ML-DFT (r2SCAN) gives Sc5Mg4Ti (P4/mmm) an elastic stiffness constant C11 of 87 GPa.